Rough figures, taken from calculations and perturbed at random

- beta-Si3N4, P substituting for Si adjacent to an empty Si lattice site: approximate HSE06 (remark: the host may rearrange around P_Si–v_Si(+1); P_Si–v_Si can rearrange into a lower defect; v_Si can rearrange into a lower defect) equilibrium binding energy at the valence band's top 0.79 eV
- zincite (ZnO), In on Zn's site next to Si on Zn's site: approximate HSE06 binding energy in the neutral charge state -0.4 eV
- monoclinic HfO2, Al on Hf's site next to Ta on Hf's site: approximate HSE06 binding energy (positive if they attract) (Al_Hf(-1) + Ta_Hf(0) → Al_Hf–Ta_Hf(-1)) -0.64 eV
- bixbyite Sc2O3, N at a site normally held by O next to the Al-on-Sc substitution: approximate HSE06 charge-conserving binding energy for Al_Sc(0) + N_O(0) → Al_Sc–N_O(0) 0.37 eV
- InGaZnO4 (P2/m), Al_Zn-Sn_In complex, an ordered alloy: approximate HSE06 neutral binding energy 0.12 eV
- C (Fd-3m), 1NN complex of the O_C substitutional defect with a single C vacancy: approximate HSE06 defect-pair binding energy for O_C(+1) + v_C(0) → O_C–v_C(+1) 4.85 eV
- 4H-SiC (P63mc), As on Si's site next to B on Si's site: approximate HSE06 binding energy (positive if they attract) (between neutral defects) 3.32 eV
- In0.5Ga0.5As, with In and Ga in alternate (001) planes (the real alloy is mostly random), nearest-neighbor pair of a zinc atom occupying a gallium site and tellurium replacing an arsenic atom: approximate HSE06 binding energy in the neutral charge state 0.98 eV